{"formula": "cubic MnSi", "sg": "P213", "xc": "ML-hybrid DFT (HSE06)", "predicted band gap E_g [eV]": 0.00}